Machine-learning estimates, not calculations

Q: What does surrogate r2SCAN give for the Ag_Si–V_Si complex in NiSi2 (Fm-3m) (fluorite-type)?
A: The kinetic barrier to long-range diffusion is 2.04 eV.

Task: estimate the surrogate HSE06 result for Mn migration by the interstitial mechanism in ZnTe (F-43m) (zinc-blende, charge +3).
Answer: migration barrier 0.84 eV

Q: What does estimated r2SCAN give for migration of interstitial niobium in ZrSiO4 (I41/amd) (zircon-type, charge +2)?
A: The migration barrier is 0.53 eV.

Q: What does ML-predicted r2SCAN give for Mo_i in charge state 0 in In0.5Ga0.5As, with In and Ga in alternate (001) planes (the real alloy is mostly random)?
A: The migration energy is 0.74 eV.